Values estimated by a neural network (not first-principles results)

compound & symmetry & theory & result \\
\hline
LiLaAl$_{4}$Si$_{4}$ & #164 & ML-DFT-r2SCAN & phonon-limited resistivity at 300 K 69 μΩ cm \\
CaMn$_{7}$Al$_{30}$Zn$_{3}$Fe$_{7}$ & #123 & ML-DFT-r2SCAN & plasma frequency 2.11 eV \\
CH2N4O & Pc & ML-r²SCAN+rVV10 & mean linear thermal expansion at 300 K 22.6 ppm/K \\
NbZn$_{8}$Rh$_{6}$W & #216 & ML-DFT-r2SCAN & shear modulus 65 GPa \\